Estimates, from a fitted model

Columns: ML-estimated C44 [gigapascals]; ML-estimated polycrystalline shear modulus [GPa]; ML-estimated hardness [HV]; ML-estimated highest phonon frequency [wavenumbers]
Cu2Ti is 48.4 54 347 270
SbN is 50 43.1 440 590
W2RuO8 is 52 51 795 960
Gd0.85Lu0.15Ni2B2C is 66 80 936 1000
Fm-3m Ag2MnSb is 32.3 17.1 128 140
Co0.08Na0.92Br is 9.2 11.0 35.0 170
Ag0.9Au0.1 is 48.5 33.2 173 170
Tl0.99Pt0.01 is 8.2 5.4 17.1 90
Eu2S3 is 33.2 33.7 298 280
RuPdO3 is 67 65 1049 650
R-3 SrGeC2S6 is 12.1 12.1 193 980
ZrVGa is 78 66 719 280
LiHgBr3 is 8.1 7.8 43.6 300
Fm-3m Ho0.15Er0.85As is 45.4 57 522 210
Fm-3m KCl0.27Br0.73 is 5.5 8.1 8.0 140
Cs1.4Rb0.6 is 1.34 0.79 19.6 140
P4_12_12 MgP2 is 28.0 24.2 522 480
SrClO3 is 15.1 17.8 163 930
GaBi0.2B0.8O3 is 66 66 1018 1300
PbMg0.1Nb0.9O3 is 51 43.8 483 820
N0.1Bi0.9 is 13.7 14.6 34.3 240
Ti0.9Pr0.1 is 43.6 39.8 356 280
Fe0.23Ni0.77 is 127 85 152 290
Ba2NBr is 18.3 19.5 232 340
GeO1.95S0.05 is 43.4 40.2 938 940
CaB12 is 179 173 4056 1100
Rb2SCl6 is 9.3 8.1 97 380
EuO2 is 60 60 750 520
CaAs2 is 33.7 28.6 323 250
Nb0.54Mo0.46 is 54 77 387 260
Rh8ReLa2 is 65 63 461 260
Ca0.98Co0.02O2H2 is 11.9 21.0 271 3900